Surrogate-model predictions

Crystal & Space group & Case & Functional & Result \\
\hline
zinc-blende GaSb & F-43m & Cl on Sb's site next to Zr on Ga's site & ML-HSE & binding energy (positive if they attract) (Fermi level at the conduction band's bottom) 0.84 eV \\
3C-SiC & F-43m & N on C's site next to Na on C's site & ML-estimated HSE & binding energy (positive if they attract) (Fermi level at the conduction band's bottom) 1.2 eV \\
monoclinic HfO2 & - & complex of substitutional Lu on the Hf site and a Mn interstitial & ML-estimated HSE & binding energy (positive if they attract) (Lu_Hf(-1) + Mn_i(-1) → Lu_Hf–Mn_i(-2)) -0.04 eV \\
cubic diamond (C) & - & complex of a substitutional Na impurity and a Fe interstitial & ML-estimated HSE & binding energy (positive if they attract) (between neutral defects) 6.55 eV \\
wurtzite ZnO & P63mc & C on O's site next to interstitial H & ML-predicted HSE & binding energy (positive if they attract) (C_O(+2) + H_i(+1) → C_O–H_i(+3)) -0.4 eV \\
alpha-Al2O3 & R-3c & Mg on Al's site next to Sc on Al's site & ML-predicted HSE & binding energy (positive if they attract) (Mg_Al(+1) + Sc_Al(+1) → Mg_Al–Sc_Al(+2)) 0.1 eV \\
diamond cubic Si & Fd-3m & complex of a substitutional Pd impurity and a Cr interstitial & ML-estimated HSE & binding energy (positive if they attract) (between neutral defects) 1.64 eV \\
beta-Si3N4 & - & complex of substitutional S on the N site and the N vacancy & ML-estimated HSE & binding energy (positive if they attract) (between neutral defects) 3.32 eV \\
bixbyite Y2O3 & - & complex of substitutional S on the O site and substitutional Zn on the Y site & ML-HSE & binding energy (positive if they attract) (S_O(+2) + Zn_Y(-1) → S_O–Zn_Y(+1)) 2.24 eV \\
2H-WSe2 & P63/mmc & Sr on W's site next to Ti on W's site & ML-predicted HSE & binding energy (positive if they attract) (between neutral defects) 1.09 eV \\
monoclinic Ga2O3 & - & complex of substitutional Cl on the O site and substitutional La on the Ga site & ML-predicted HSE & binding energy (positive if they attract) (Cl_O(+1) + La_Ga(+1) → Cl_O–La_Ga(+2)) -0.2 eV \\
cubic Sc2O3 & Ia-3 & S on O's site next to Zn on Sc's site & ML-estimated HSE & binding energy (positive if they attract) (S_O(0) + Zn_Sc(-1) → S_O–Zn_Sc(-1)) 1.1 eV \\
wurtzite GaN & - & complex of substitutional As on the N site and substitutional Y on the Ga site & ML-estimated HSE & binding energy (positive if they attract) (As_N(+1) + Y_Ga(0) + h⁺ → As_N–Y_Ga(+2)) -0.04 eV \\
zinc-blende GaAs & F-43m & Li on Ga's site next to interstitial F & surrogate HSE & binding energy (positive if they attract) (Li_Ga(-2) + F_i(+1) → Li_Ga–F_i(-1)) 1.23 eV \\
HfSiO4 & I41/amd & Ag on Hf's site next to Ti on Hf's site & ML-predicted HSE & binding energy (positive if they attract) (Ag_Hf(+1) + Ti_Hf(0) → Ag_Hf–Ti_Hf(+1)) 0.15 eV \\
α-SnO & - & complex of substitutional Ta on the Sn site and substitutional Y on the Sn site & ML-predicted HSE & binding energy (positive if they attract) (between neutral defects) -0.16 eV \\
h-BN & P63/mmc & Cl on N's site next to W on B's site & ML-estimated HSE & binding energy (positive if they attract) (Cl_N(0) + W_B(0) → Cl_N–W_B(0)) 2.85 eV \\
cubic BAs & - & complex of a Li interstitial and a Ni interstitial & surrogate HSE & binding energy (positive if they attract) (Li_i(+1) + Ni_i(0) → Li_i–Ni_i(+1)) 0.14 eV \\
monoclinic ZrO2 & P21/c & Mg on Zr's site next to Sb on Zr's site & ML-predicted HSE & binding energy (positive if they attract) (Mg_Zr(-2) + Sb_Zr(+1) → Mg_Zr–Sb_Zr(-1)) 0.56 eV \\
zinc-blende InP & F-43m & complex of substitutional F on the P site and substitutional Y on the In site & ML-predicted HSE & binding energy (positive if they attract) (F_P(+1) + Y_In(0) → F_P–Y_In(+1)) 0.68 eV \\
zinc-blende ZnS & F-43m & complex of substitutional La on the Zn site and substitutional Si on the Zn site & ML-estimated HSE & binding energy (positive if they attract) (Fermi level at mid-gap) -0.59 eV \\
wurtzite AlN & P63mc & Be on Al's site next to Fe on Al's site & estimated HSE & binding energy (positive if they attract) (Be_Al(-1) + Fe_Al(0) → Be_Al–Fe_Al(-1)) 0.11 eV \\
alpha-quartz SiO2 & - & complex of substitutional Fe on the Si site and substitutional Mg on the Si site & ML-estimated HSE & binding energy (positive if they attract) (between neutral defects) 1.96 eV \\
hexagonal La2O3 & - & complex of substitutional F on the O site and substitutional Mg on the La site & ML-estimated HSE & binding energy (positive if they attract) (Fermi level at the conduction band's bottom) 0.26 eV \\
α-quartz GeO2 & P3121 & complex of the O vacancy and a Li interstitial & ML-HSE & binding energy (positive if they attract) (v_O(+2) + Li_i(+1) → v_O–Li_i(+3)) -0.98 eV \\
wurtzite BeO & - & complex of substitutional Ta on the Be site and a Cr interstitial & ML-estimated HSE & binding energy (positive if they attract) (Ta_Be(+1) + Cr_i(+1) → Ta_Be–Cr_i(+2)) 0.2 eV \\
rhombohedral LaAlO3 & R-3c & complex of substitutional Re on the Al site and a Cl interstitial & ML-predicted HSE & binding energy (positive if they attract) (Re_Al(+3) + Cl_i(+1) → Re_Al–Cl_i(+4)) 0.03 eV \\
diamond-cubic Ge & Fd-3m & complex of a Cu interstitial and a Fe interstitial & surrogate HSE & binding energy (positive if they attract) (Fermi level at mid-gap) 0.14 eV \\
fluorite CeO2 & - & complex of substitutional Nb on the Ce site and a H interstitial & surrogate HSE & binding energy (positive if they attract) (between neutral defects) 0.64 eV \\
periclase (MgO) & - & complex of substitutional Li on the Mg site and a Be interstitial & ML-estimated HSE & binding energy (positive if they attract) (Li_Mg(-1) + Be_i(+2) → Li_Mg–Be_i(+1)) 1.67 eV \\
sinoite (Si2N2O) & - & complex of substitutional Ga on the Si site and a Mn interstitial & ML-estimated HSE & binding energy (positive if they attract) (Ga_Si(0) + Mn_i(+2) → Ga_Si–Mn_i(+2)) 2.14 eV \\
rutile SnO2 & P42/mnm & Na on Sn's site next to Ta on Sn's site & ML-predicted HSE & binding energy (positive if they attract) (Fermi level at the valence band's top) 0.23 eV \\